Properties predicted by machine learning.

ordered K0.6Na0.4I in Immm by ML-r2SCAN+rVV10 => average electron effective mass 0.33 mₑ
CaFeSnNbO7 in Imm2 by ML-r2SCAN+U => average electron effective mass 4.0 mₑ
Rb2Ac2PaS6 in C2/m by ML-r2SCAN+rVV10 => average electron effective mass 3.4 mₑ
Rb4SiS4 in P4_2/nmc by ML-r2SCAN+rVV10 => average electron effective mass 0.42 mₑ
MgIn2SnAs4 in I-42m by ML-HSE06 with spin-orbit coupling where it matters, over all directions => average electron effective mass 0.068 mₑ
C9H16B9CoP2 in P-1 by ML-r2SCAN+rVV10 => average electron effective mass 7.9 mₑ
Ti2PtSr8O14 in F-43m by ML-HSE06 with spin-orbit coupling where it matters, over all directions => average electron effective mass 2.74 mₑ
SnMg5K2O8 in R-3m by ML-r2SCAN+rVV10 => average electron effective mass 0.45 mₑ
Sr2GaTiS5 in Cmc21 by ML-r2SCAN+rVV10 => average electron effective mass 3.5 mₑ
C14H40Si6 in P-1 by ML-r2SCAN+rVV10 => average electron effective mass 0.92 mₑ
Dy2Mo4O15 in P21/c by ML-r2SCAN => average electron effective mass 5.2 mₑ
NiSnO3 in Cc by ML-r2SCAN+U => average electron effective mass 0.29 mₑ
TaAsPCl13 in Cmc2_1 by ML-r2SCAN+rVV10 => average electron effective mass 7.3 mₑ
Ga13H19Cl2NO in P-1 by ML-r2SCAN+rVV10 => average electron effective mass 1.18 mₑ
Nb4Na2O11 in Cc by ML-r2SCAN => average electron effective mass 2.03 mₑ
OsSe2 in Pnnm by ML-r2SCAN+rVV10 => average electron effective mass 0.48 mₑ
PbB2O4 in Pccn by ML-r2SCAN => average electron effective mass 0.88 mₑ
CoNiAs2O7 in P2_1/c by ML-r2SCAN+U => average electron effective mass 0.42 mₑ
NiSr6BaN4O2 in P1 by ML-r2SCAN => average electron effective mass 4.6 mₑ
C11H13N3O3 in P2_1 by ML-r2SCAN+rVV10 => average electron effective mass 8.3 mₑ
Sc4Y2S9 in Pma2 by ML-r2SCAN+rVV10 => average electron effective mass 0.92 mₑ
Cs2Sn2Se5 in P-43m by ML-r2SCAN+rVV10, without spin-orbit coupling, over all directions => average electron effective mass 0.38 mₑ
C9H8MgN2Cd6 in P-1 by ML-r2SCAN+rVV10 => average electron effective mass 0.72 mₑ
TeH14C17S4O2 in P-1 by ML-r2SCAN+rVV10 => average electron effective mass 4.3 mₑ
K2WBr4Cl2 in C2/m by ML-r2SCAN+U+rVV10 => average electron effective mass 4.3 mₑ
ordered Mg0.5Hg0.5Cl in R-3m by ML-r2SCAN+rVV10 => average electron effective mass 0.42 mₑ
Mn6BaO11 in Cmc2_1 by ML-r2SCAN+U => average electron effective mass 4.5 mₑ
KBiCl4 in C2/c by ML-r2SCAN+rVV10 => average electron effective mass 2.41 mₑ
WURb2Sb2O12 in Pmc2_1 by ML-r2SCAN => average electron effective mass 11.8 mₑ
CrFeSr2O5 in P-6m2 by ML-r2SCAN+U => average electron effective mass 5.9 mₑ
HgZnMnSc2Se6 in Fd-3m by ML-r2SCAN => average electron effective mass 0.197 mₑ
Rb2YbMgSb2 in P-4m2 by ML-r2SCAN+rVV10 => average electron effective mass 0.48 mₑ